Surrogate-model predictions

litharge-type SnO, C_O-Cr_i complex; estimated HSE06; binding energy (positive if they attract) (C_O(0) + Cr_i(+3) → C_O–Cr_i(+3)) 0.89 eV
zincite (ZnO), B_Zn-Na_Zn complex; ML-HSE06; binding energy evaluated at the valence band's top 0.79 eV
α-quartz SiO2, nearest-neighbor pair of interstitial H and P in place of one Si atom; surrogate HSE06; binding energy in the neutral charge state 4.17 eV
rock-salt MgO, nearest-neighbour pair of the Fe-on-Mg substitution and a single Ti atom replacing Mg; ML-predicted HSE06; Fermi-level-dependent binding energy at the conduction band's bottom 0.28 eV
cubic Y2O3, nearest-neighbor pair of Mn substituting for Y and C replacing an O atom; ML-estimated HSE06; pair binding energy (C_O(-2) + Mn_Y(-1) → C_O–Mn_Y(-3)) -0.12 eV
monoclinic ZrO2 (P21/c), Al at a site normally held by Zr and a vacancy on the Zr sublattice on neighbouring sites; ML-estimated HSE06; binding energy in the neutral charge state 1.09 eV
SiGe, ordered as zinc blende (the real alloy is random), complex of gallium substituting for silicon and a beryllium atom at an interstitial site; surrogate HSE06; pair binding energy for a Fermi level at the valence band's top 0.89 eV
zinc-blende GaAs (F-43m), nearest-neighbor pair of a Na atom at an interstitial site and a Be atom occupying a Ga site; estimated HSE06; Fermi-level-dependent binding energy at the conduction band's bottom 0.34 eV
monoclinic Ga2O3, Sc_Ga-Mn_i complex; surrogate HSE06; binding energy (positive if they attract) (Sc_Ga(0) + Mn_i(0) → Sc_Ga–Mn_i(0)) 0.13 eV
wurtzite AlN, first-neighbour pair formed by Al substituting for N and Ga on the N sublattice; ML-HSE06; binding energy associated with Al_N(+2) + Ga_N(0) → Al_N–Ga_N(+2) 2.51 eV
4H-SiC, S_Si substitutional defect immediately neighbouring one Sc atom in place of a host Si atom; estimated HSE06; energy released by the reaction S_Si(+1) + Sc_Si(-1) → S_Si–Sc_Si(0) 0.81 eV
diamond, Be-on-C substitution adjacent to Na at a site normally held by C; estimated HSE06; binding energy evaluated at the valence band's top 6.18 eV
cubic BN, 1NN complex of O substituting for N with Zn on the B sublattice; surrogate HSE06; association energy for O_N(+1) + Zn_B(0) → O_N–Zn_B(+1) 1.11 eV
baddeleyite-type HfO2, extra, interstitial iron atom beside a silicon atom occupying a hafnium site; estimated HSE06; energy released by the reaction Si_Hf(-2) + Fe_i(0) → Si_Hf–Fe_i(-2) 1.15 eV
rutile SnO2 (P42/mnm), 1NN complex of a single K atom replacing Sn with interstitial Mn; ML-HSE06; binding energy with the Fermi level at mid-gap 3.62 eV
sapphire (Al2O3), interstitial Cu atom as a nearest neighbour of C substituting for O; ML-HSE06; binding energy (positive if they attract) (between neutral defects) 5.65 eV